Approximate values from a learned model for real and hypothetical materials

| formula | space group | system | functional | result |
|---|---|---|---|---|
| Sr2NI | R-3m | (10-11) surface | ML-r2SCAN+rVV10 | E_vac − E_VBM 4.05 eV |
| ZnTaAsO6 | P312 | - | ML-r2SCAN | lattice contribution to the thermal conductivity at 300 K (directional average, single isotope per element, r2SCAN + BTE) 3.9 W/m·K |
| Ti2ZnN(10-12) surface | P63/mmc | - | ML-r2SCAN | vacuum work function 3.44 eV |
| HgSb2 | P-3m1 | Hg and Sb on each other's sites, charge: 0 | ML-r2SCAN | swap energy ΔE_swap for two nearby atoms 0.58 eV |